Surrogate-model predictions for real and hypothetical materials (not calculations)

| formula | symmetry | system | theory | remark | result |
|---|---|---|---|---|---|
| Mg2GeO4 | I-42d | - | ML-r2SCAN, quasi-harmonic to first order | - | αV/3 at 300 K (r2SCAN) 1.3 10⁻⁶/K |
| BeBa2Si2O7 | P2_1/m | (001) surface, from the bulk band edges | ML-DFT-r2SCAN | - | ionisation energy 5.97 eV |
| AgYRaTe3 | Cmcm | Sn substitutional on Te | ML-r2SCAN+rVV10 with HSE06 band edges | further charges may be stable | acceptor ionization energy (0/-) 0.64 eV |
| GaAs0.3125Sb0.6875/In0.0625Al0.9375P on In0.25Al0.75As(001) | - | - | ML-HSE06+SOC | this method failed a lab check | conduction-band offset (second layer minus the first layer) -0.44 eV |
| NiAl(110) on Ta3N5(011) | - | - | ML-r2SCAN+rVV10 | this method failed a lab check | work of separation (WoS) 1.40 J/m2 |
| SnAgMgCs3Te5 | P1 | - | ML-r2SCAN+rVV10 | - | hole effective mass mp* 1.66 m_0 |
| glassy CaO-doped WO3 (23 mol% CaO) | - | - | ML-r2SCAN+rVV10 | a learned potential made the glass | modulus of elasticity 37.9 GPa |
| Ga2ZrO5 | Pbam | (001) surface | ML-r2SCAN+U | - | ionisation energy 7.45 eV |
| Mo2GaMnCoLi3O8 | P2 | Mo_i diffusion, ion charge: 2, path: the easiest | ML-r2SCAN+U on a learned potential's paths | - | activation barrier for hopping 1.06 eV |
| Pt5Al8Ti | P-3c1 | - | ML-DFT-r2SCAN | - | estimated Eg 0.00 eV |
| Al0.125Ga0.875As0.4375Sb0.5625/In0.4375Al0.1875Ga0.375As0.6875Sb0.3125 heterojunction, (001) orientation, at the in-plane lattice constant of In0.75Al0.25As | - | - | ML-HSE06+SOC | this method failed a lab check | valence-band offset (first layer minus the second layer) 0.18 eV |
| glassy Se65Ga35 | - | - | ML-r2SCAN with HSE06's shift | a learned potential made the glass; this method failed a lab check | estimated optical gap E_opt from Tauc extrapolation 1.68 eV |
| glassy Se67Si33 | - | - | ML-r2SCAN+D3 | a learned potential made the glass | energy of formation -0.39 eV per atom |
| Ba3O5C | I4/mcm | - | ML-DFT-r2SCAN | - | lattice contribution to the thermal conductivity at 300 K (directional average, single isotope per element, r2SCAN + BTE) 1.02 W/(m K) |
| monolayer BiOCl on Zr(0001) | - | - | ML-r2SCAN+rVV10 | - | ideal work of separation (unrelaxed) 4.88 J/m2 |
| β-Ga2O3(001)–ScZn interface | - | - | ML-r2SCAN with HSE06 band edges | this method failed a lab check | Schottky barrier Φn -0.12 eV |
| solid solution of rhodium in copper at a temperature of 650 K | - | - | ML-DFT-r2SCAN | - | GB segregation free energy -0.13 eV |
| crystalline Zr3WC4 on amorphous ZrO2 with 7 O/nm² between them | - | - | ML-DFT-r2SCAN | a learned potential made the glass | work of separation W_sep without relaxation 2.82 J/m2 |
| P3_121 Te(10-10) on a F-43m YNiSb(100) substrate | - | - | ML-r2SCAN+rVV10 | this method failed a lab check | work of interfacial separation 1.52 J/m2 |
| cubic V2ZrO7 | Pa-3 | - | ML-DFT-HSE06 | - | electronic contribution to the dielectric constant 3.56 |
| Mg3Ge2O5(OH)4 homobilayer | - | - | ML-r2SCAN+rVV10 | this method failed a lab check | interlayer separation energy 0.348 J/m2 |
| amorphous Ta88Ni12 oxide | - | - | ML-r2SCAN+rVV10 | a learned potential made the glass | volumetric mass density 7.48 g/cm³ |
| In2RhCa | Cmcm | (130) surface | an ML model of the study of adsorption in HSE06 (starting from r2SCAN's structures) | - | HSE06 adsorption energy of H -0.41 eV |
| Pd9La3Sr2As7 | P-6 | (11-21) surface | ML-r2SCAN+rVV10 | - | surface energy σ 1.13 J/m2 |